Neither calculated nor measured, every value below is a machine-learned model's estimate of what the named method would find. Some random noise has been added.

In ML-predicted HSE06, the association energy (neutral defects, energy released on pairing) associated with the Y-Mg pair (YGe–MgGe) in α-germanium is 2.2 eV.
The short answer is that the ML-predicted HSE06 binding energy of the complex (neutral pair from neutral constituents, energy released on pairing) for a platinum–platinum defect pair (Ptᵢ–Ptᵢ) in α-germanium is 1.1 eV.
For the defect in diamond-cubic Ge (Fd-3m) made by adding an extra N atom between lattice sites to a vacant site bordered by one Sb in substitutional positions, the attachment energy (one extra neutral interstitial joining a neutral cluster, positive if bound) expected from ML-predicted HSE06 is 3.19 eV.
The ML-predicted HSE06 prediction for the binding energy (positive if they attract) (between neutral defects) of a pair made of a Re substitutional and a Cd substitutional in germanium is -0.04 eV.
Within ML-predicted HSE06, the binding energy of the complex (neutral pair from neutral constituents, energy cost of separating the pair) for Mn on Ge's site next to O on Ge's site in zinc-blende SiGe (F-43m, an ordered alloy) comes to 1.0 eV.
Question: For the vacancy-centred N2GeV cluster in diamond cubic Si (remark: all defects neutral), what is the total vacancy-dopant binding energy in ML-predicted HSE06? Answer: 5.2 eV.
Result for substitutional C neighboring substitutional Ga in germanium, ML-predicted HSE06 level, association energy (neutral defects, energy released on pairing): about 0.5 eV.
For reference, the ML-predicted HSE06 binding energy (> 0 is attractive) for neutral pair from neutral constituents for the (As_Si + S_Si) complex in diamond cubic Si (No. 227) is 0.8 eV.
If ML-predicted HSE06 is used for Hf on Si's site next to Se on Si's site in diamond cubic Si (Fd-3m), the resulting pair binding energy (positive means attraction) for neutral defects is 1.53 eV.
With the ML-predicted HSE06 functional, the association energy (> 0 is attractive) for neutral pair from neutral constituents for the Y$_{Ge}$-In$_{Si}$ associate in zinc-blende Si$_{0.5}$Ge$_{0.5}$ (F$\bar{4}$3m, No. 216, an ordered alloy) works out to 0.4 eV.
With the ML-predicted HSE06 functional, the binding energy (positive = bound) for neutral pair from neutral constituents for the Se_Ge–O_i complex in Ge works out to about 0.71 eV.
Going by ML-predicted HSE06, the binding energy (positive if they attract) (between neutral defects) for the tungsten-platinum pair (W_Si–Pt_i) in diamond cubic Si (Fd-3m, no. 227) should be 1.6 eV.
System: diamond cubic Si containing an interstitial Zr atom attached to the vacancy-dopant cluster MgV; functional: ML-predicted HSE06; trapping energy (energy released when the neutral cluster binds one more neutral interstitial): about 2.7 eV.
